Throughout this document, values are a machine-learned model's estimates of what the named functional would produce, not calculations or measurements. Some random noise has been added.

Modelling a film of Cu(111) on NiGe(111) with Cl at 8.6 atoms per nm² at the interface (remark: not checked against measurements) with ML-predicted r²SCAN, one finds that the interfacial work of separation (both surfaces relaxed, impurity retained by the one that binds it more strongly) is 0.5 J/m2.
Next is Y_Si-Ni_Si in Si-I, where ML-predicted HSE puts the association energy (positive if bound) for neutral pair from neutral constituents at 2.2 eV.
The value we adopt for the ML-predicted HSE E_bind (neutral defects, energy released on pairing) of the silicon-tellurium pair (Si(As)–Te(As)) in CuAu-I ordered InGaAs2 (modeled as an ordered alloy) is about 0.7 eV.
According to ML-predicted HSE, the Eb (neutral defects, > 0 is attractive) for a vacancy of Zr next to Mo on Zr's site in monoclinic ZrO2 (P21/c) equals about 2.9 eV.
The ML-predicted r²SCAN segregation energy (dopant energy at the best interface site minus that inside the semiconductor) for the GdSi<sub>2</sub>/Si(100) heterointerface hosting the Ga-on-Si substitution (remark: an idealized interface) is about -1.15 eV.
Question: For F on P's site next to Se on P's site in zinc-blende InP (F-43m), what is the E_bind for neutral defects (> 0 is attractive) in ML-predicted HSE? Answer: 1.47 eV.
Our ML-predicted HSE estimate of the binding energy Eb (neutral pair from neutral constituents, positive if bound) for Mn on Ga's site next to interstitial Li in β-Ga2O3 (C2/m) is 0.62 eV.
For the relaxed work of adhesion of a layer of Ru(0001) on a substrate of baddeleyite-structured HfO<sub>2</sub>(-111) with 9.2 Cl atoms per square nanometre sandwiched between them (remark: not checked against measurements), ML-predicted r²SCAN yields 0.01 J/m2.
For the binding energy Eb for neutral defects (energy released on pairing) for Nb on Al's site next to Te on As's site in zinc-blende AlAs (F-43m), the ML-predicted HSE value is 0.66 eV.
The ML-predicted r2SCAN+rVV10 result for the relaxed separation work (lower of the values for leaving the impurity on the film or on the substrate) of an interface holding 1.9e14 Si atoms per square centimetre between Cr(110) and α-cristobalite-structured SiO<sub>2</sub>(111) (remark: this method failed a lab check: a work of adhesion's change between two substrates) is 1.0 J/m2.
